Predictions of a model fitted to DFT (not calculations)

We ran ML-evGW0 on Rh2ScNa3O6 (space group C2/m) and found that its predicted bandgap is 3.73 eV.